At the ML-r²SCAN+U+rVV10 level, Sr$_{2}$ZnF$_{6}$ in Pbca, #61 shows a formation energy of -3.69 eV per atom.